Estimated by a model fitted to DFT

ML-predicted r2SCAN+rVV10 predicts that AuSn4(110) deposited on Zr(10-10) has a separation work of 2.8 J m⁻².

ML-predicted r2SCAN+rVV10 predicts that RbCaF3(110) deposited on CuGaSe2(110) has a separation work of 0.68 J m⁻².

ML-predicted r2SCAN+rVV10 gives NdTe(100) deposited on Mg(10-10) a separation work of 0.91 J m⁻².

ML-predicted r2SCAN+rVV10 predicts that PaN(100) deposited on Cu(110) has a separation work of 2.25 J m⁻².

ML-predicted r2SCAN+rVV10 predicts that Cu3Au(111) on V-ended VB2(0001) (aluminium diboride structure) (remark: this method has passed no lab check, and failed one on pairs that react) has an ideal work of separation (W_sep) of 4.08 J m⁻².

ML-predicted r2SCAN+rVV10 predicts that TmIn3(111) deposited on Cr3Si(110) has a separation work of 3.26 J m⁻².

ML-predicted r2SCAN+rVV10 gives BaNb4O6(100) deposited on orthorhombic BaTiO3(100) (remark: this method failed a lab check: work of separation) a separation work of 3.66 J m⁻².

ML-predicted r2SCAN+rVV10 gives Im-3m Fe(110) on F-43m BP(100) (remark: this method failed a lab check: work of separation) a separation work of 3.8 J m⁻².

ML-predicted r2SCAN+rVV10 gives Pt2B(0001) deposited on Li2PdO2(001) (remark: this method failed a lab check: work of separation) a separation work of 0.97 J m⁻².

ML-predicted r2SCAN+rVV10 gives SiO2(111) (α-cristobalite type) covered by Ni(001) (remark: this method failed a lab check: a work of adhesion's change between two substrates) an ideal work of separation (W_sep) of 1.09 J m⁻².

ML-predicted r2SCAN+rVV10 gives Zr2InN(0001) deposited on CuAl2(110) a separation work of 3.45 J m⁻².

ML-predicted r2SCAN+rVV10 predicts that Pm-3m LuMg(100) on P4/nmm CaHI(001) (remark: this method failed a lab check: work of separation) has a separation work of 0.43 J m⁻².

ML-predicted r2SCAN+rVV10 predicts that hexagonal NbN(10-10) deposited on Ni3Sn4(100) has a separation work of 2 J m⁻².

ML-predicted r2SCAN+rVV10 predicts that tetragonal MoO2(101) deposited on FePd(101) has a separation work of 2.01 J m⁻².

ML-predicted r2SCAN+rVV10 predicts that ε-GaSe(0001) deposited on Bi2Se3(0001) has a separation work of 0.23 J m⁻².

ML-predicted r2SCAN+rVV10 gives CuAl(10-1) deposited on PtCoO2(0001) a separation work of 5.73 J m⁻².